Surrogate-model predictions

{"formula": "β-Ga2O3", "case": "Mn interstitial beside a Ca atom occupying a Ga site", "xc": "surrogate HSE06", "remark": "shallow levels aren't counted", "transition level above valence band (0/-1) [eV]": 3.98}